Q: What does ML-DFT-r2SCAN give for V4F3 in F-43m?
A: The bulk modulus is 83 GPa.

Q: What does ML-DFT-r2SCAN give for Sc3PtN in Pnma?
A: The bulk modulus is 136 GPa.

Task: estimate the ML-r2SCAN+U result for FeGaPtO4 in C2/c.
Answer: bulk modulus 194 GPa

Q: What does ML-DFT-r2SCAN give for Cs2AsTe3 in P21/c?
A: The bulk modulus is 9 GPa.

Q: What does ML-DFT-r2SCAN give for Zn2AuInTe4 in I-42m?
A: The bulk modulus is 49 GPa.

Q: What does ML-DFT-r2SCAN give for ZrRh2Pb2 in P-3m1?
A: The bulk modulus is 86 GPa.

Q: What does ML-DFT-r2SCAN give for TcCo2Ru in P3m1?
A: The bulk modulus is 254 GPa.

Task: estimate the ML-DFT-r2SCAN result for Sc2PtCuTi4 in Amm2.
Answer: bulk modulus 111 GPa

Q: What does ML-r2SCAN+rVV10 give for Ca2SnSbP in P21/m?
A: The bulk modulus is 39 GPa.

Task: estimate the ML-DFT-r2SCAN result for Ba2SnO4 in Imma.
Answer: bulk modulus 98 GPa

Q: What does ML-r2SCAN+U give for Cu7CoV6O21Cl4 in Cmcm?
A: The bulk modulus is 80 GPa.

Q: What does ML-DFT-r2SCAN give for NaGeP in P63mc?
A: The bulk modulus is 44 GPa.